- TlMg$_5$Cd$_2$InTe$_8$ [P2$_1$/m, monoclinic], at T = 300 K: ML-r2SCAN lattice thermal conductivity in 100 nm grains 0.5 W/(m K)
- AlCrS$_3$ [Pnma, orthorhombic], at T = 300 K: ML-r2SCAN+U lattice thermal conductivity in 100 nm grains 10 W/(m K)
- Co$_2$GaSbO$_6$ [R3, rhombohedral], at T = 300 K: ML-r2SCAN+U lattice thermal conductivity in 100 nm grains 6 W/(m K)
- Ra$_2$ErPuFe$_2$O$_9$ [Fm$\bar{3}$m, cubic], at T = 300 K: ML-r2SCAN+U lattice thermal conductivity in 100 nm grains 2.5 W/(m K)
- BiZnO2F [P4mm], at 300 K: ML-r2SCAN+rVV10 lattice thermal conductivity in 100 nm grains 3.3 W/(m K)
- Be$_2$AsN$_3$ [Cmc2$_1$, orthorhombic], at T = 300 K: ML-r2SCAN lattice thermal conductivity in 100 nm grains 27 W/(m K)
- NiSnF$_6$ [P$\bar{3}$1c, trigonal], at T = 300 K: ML-r2SCAN+U lattice thermal conductivity in 100 nm grains 4 W/(m K)
- CaGd$_2$TiO$_6$ [P2$_1$/c, monoclinic], at T = 300 K: ML-r2SCAN lattice thermal conductivity in 100 nm grains 2.0 W/(m K)